# Surrogate-model predictions for materials that may not exist (not simulated directly)

1. CoNi₁₂Al₃ (space group P4/mmm): ML-r2SCAN meta-GGA lowest plasmon frequency 15.2 eV
2. Sc₃NiPt₂ (space group P3̄m1): ML-r2SCAN meta-GGA lowest plasmon frequency 12.4 eV